Estimates for ideal, clean interfaces

crystal, theory, remark, work of separation [J/m²]
tetragonal copper gallium sulfide (110) covered by tetragonal Hf5Te4 (100), ML-predicted r2SCAN+rVV10, this method failed a lab check: work of separation, 1.1
orthorhombic LaRh (010) covered by rhombohedral PdCoO2 (01-12), ML-predicted r2SCAN+rVV10, -, 2.3
tetragonal zinc tin antimonide (110) covered by cubic Ir3Ge7 (110), ML-predicted r2SCAN+rVV10, this method failed a lab check: work of separation, 1.5
potassium chloride (110) covered by lead (111), ML-predicted r2SCAN+rVV10, this method failed a lab check: a work of adhesion's change between two substrates, 0.3
hafnium oxide (100) [Pca2_1] covered by tetragonal Hf3Si2 (100), ML-predicted r2SCAN+rVV10, this method failed a lab check: work of separation, 2.2
P63/mmc Tb(0001) on Fm-3m Li2Te(111), ML-predicted r2SCAN+rVV10, this method failed a lab check: work of separation, 1
cubic copper niobium sulfide (110) covered by cubic ScAuSn (110), ML-predicted r2SCAN+rVV10, -, 1.4
cubic rubidium hexachlorotellurate (111) covered by hexagonal yttrium disilicide (11-20), ML-predicted r2SCAN+rVV10, this method failed a lab check: work of separation, 0.6
cubic titanium nitride (100) covered by cubic ThRh3 (100), ML-predicted r2SCAN+rVV10, -, 3.8
orthorhombic strontium zinc oxide (001) covered by cubic lithium oxide (111), ML-predicted r2SCAN+rVV10, -, 1
P-31c Ti6O(10-10) on P63/mmc Zr(10-10), ML-predicted r2SCAN+rVV10, -, 4.1
cubic barium selenide (100) covered by monoclinic copper germanium selenide (010), ML-predicted r2SCAN+rVV10, -, 0.5
hexagonal SrAg5 (11-21) covered by cubic iron (100), ML-predicted r2SCAN+rVV10, -, 2.1
Cmcm BaPd(010) on F-43m AgI(100), ML-predicted r2SCAN+rVV10, this method failed a lab check: work of separation, 1.3
orthorhombic ditungsten carbide (010) covered by cubic PdCu3 (111), ML-predicted r2SCAN+rVV10, -, 4.1
cubic zinc telluride (111)B covered by orthorhombic titanium digermanide (010), ML-predicted r2SCAN+rVV10, this method failed a lab check: work of separation, 0.8
orthorhombic Pb2OClF (010) covered by cubic SrMg (100), ML-predicted r2SCAN+rVV10, this method failed a lab check: work of separation, 0.8
orthorhombic bismuth trifluoride (101) covered by cubic iron (111), ML-predicted r2SCAN+rVV10, this method failed a lab check: work of separation, 1.5
cubic scandium monosulfide (100) covered by cubic silver (111), ML-predicted r2SCAN+rVV10, -, 1.1
orthorhombic strontium bismuth tantalate (110) covered by tetragonal copper gallium diselenide (101), ML-predicted r2SCAN+rVV10, -, 0.8
orthorhombic ZrPtGe (101) covered by tetragonal Ba2Nb5O9 (001), ML-predicted r2SCAN+rVV10, -, 1.5
cubic thallium bromide (110) covered by orthorhombic Sr3P4 (110), ML-predicted r2SCAN+rVV10, -, 0.8
Pm-3m ScPt(110) on Cmce KO(010), ML-predicted r2SCAN+rVV10, this method failed a lab check: work of separation, 1
lithium gallate (100) covered by strontium (111), ML-predicted r2SCAN+rVV10, this method failed a lab check: a work of adhesion's change between two substrates, 2.3
P4/mmm MnGa(001) on Pm-3m HoTl(100), ML-predicted r2SCAN+rVV10, -, 2.9
trigonal silver subfluoride (01-11) covered by tetragonal ruthenium dioxide (110), ML-predicted r2SCAN+rVV10, -, 1.8
monoclinic bismuth dioxide (111) covered by rhombohedral strontium nitride bromide (0001), ML-predicted r2SCAN+rVV10, -, 0.8
cubic trinickel silicide (100) covered by tetragonal Ti5Te4 (110), ML-predicted r2SCAN+rVV10, -, 2.5
tetragonal tin dioxide (100) covered by cubic PrHg (110), ML-predicted r2SCAN+rVV10, this method failed a lab check: work of separation, 2.8
orthorhombic titanium monosilicide (110) covered by cubic Pd3Sn (100), ML-predicted r2SCAN+rVV10, -, 3.5
hexagonal molybdenum monocarbide (11-20) covered by cubic yttrium phosphide (100), ML-predicted r2SCAN+rVV10, -, 2.1
Pm-3m Pd3Sn(100) on Fm-3m Ir(111), ML-predicted r2SCAN+rVV10, -, 4.1